Estimates for ideal, clean interfaces

crystal; functional; remark; work of separation [J m⁻²]
RbGeI3(100)/Sr2Ta2O7(010); estimated r²SCAN+rVV10; -; 0.4
R-3m B6As(01-12) on R-3m SrCN2(01-12); estimated r²SCAN+rVV10; -; 1.4
La2O2S(01-11)/MgSiN2(100); estimated r²SCAN+rVV10; -; 1.4
SnTe(100)/ZnIn2Te4(100); estimated r²SCAN+rVV10; -; 0.4
FeP2(010)/B6O(01-12); estimated r²SCAN+rVV10; -; 3.7
InF3(01-12)/MgAl2O4(111); estimated r²SCAN+rVV10; -; 1.4
NdTe(100)/Ru(10-10); estimated r²SCAN+rVV10; -; 2.9
Mo3Te4(10-11)/Ti6O(10-10); estimated r²SCAN+rVV10; -; 2.6
SnO2(101)/AgScO2(0001); estimated r²SCAN+rVV10; -; 1.2
P4/mmm MnGa(001) on P4132 Mo3Al2C(100); estimated r²SCAN+rVV10; -; 4
CaWO4(001) covered by Al(001); estimated r²SCAN+rVV10; this method failed a lab check: a work of adhesion's change between two substrates; 0.6
Pm-3n Nb3Ge(110) on P63/mmc V2AlC(0001); estimated r²SCAN+rVV10; -; 4.4
Ca(110)/cubic La2O3(110); estimated r²SCAN+rVV10; this method failed a lab check: work of separation; 1.4
TiN(100)/LaSn3(110); estimated r²SCAN+rVV10; -; 1
LaMg(110)/ZrOS(110); estimated r²SCAN+rVV10; this method failed a lab check: work of separation; 2
SiO2(001) (I-42d)/Ba2ZnSb2(010); estimated r²SCAN+rVV10; -; 2
Hf(10-11)/Ca3WO6(010); estimated r²SCAN+rVV10; this method failed a lab check: work of separation; 2.8
HfB12(100)/K2PtS2(001); estimated r²SCAN+rVV10; this method failed a lab check: work of separation; 0.5
TaSi2(10-11)/PrHg(111); estimated r²SCAN+rVV10; -; 2.6
VRh3(100)/SnS2(0001); estimated r²SCAN+rVV10; this method failed a lab check: work of separation; 3.3
NbPd3(112)/Sr2Ru3O10(100); estimated r²SCAN+rVV10; -; 2.9
Nb3Ge(100)/ThO2(111); estimated r²SCAN+rVV10; this method failed a lab check: work of separation; 1.4
Ce(111) on KMgF3(110) (cubic perovskite structure); estimated r²SCAN+rVV10; this method failed a lab check: a work of adhesion's change between two substrates; 0.8
MnAl(001)/ferroelectric orthorhombic ZrO2(110); estimated r²SCAN+rVV10; this method failed a lab check: work of separation; 1.9